Estimates, from a fitted model

# ML-estimated average volume per atom [Å³]; ML-estimated bulk modulus [GPa]; ML-estimated Debye temperature [K]
Ba₅Ta₃BrO₁₅ | 15.24 101 344
GeTa₂H₁₄C₅O₂F₄ | 10.26 15.3 255
Lu₂Ni₂O₅ | 11.21 170 385
SrFe₂O₃ | 13.13 101 404
CuH2Ir2Cl3O2 | 15.88 34.6 194
RbRe₃Se₄Cl₂ | 25.5 21.1 141
Pb0.4Ca0.3Sr0.075Ba0.225MoO4 | 14.64 69 300
Rb4BiTe4VSe2 | 37.2 16.6 128
BaCe₂Cd₀.₀₅Zn₀.₉₅S₅ | 23.9 64 277
Sr₂ZnO₃ | 14.95 99 405
Mg₈C₃ClO₂₅ | 12.98 64 487
MgH₃Al₂SN₃O₄ | 11.60 45.4 484
CrPb₂OF₆ | 14.47 49.4 222
BaGaBO₄ | 14.07 80 360
Mg8B5BrN10 | 12.84 99 569
Al₂H₃Cu₈FeBr₄O₃ | 16.52 39.5 213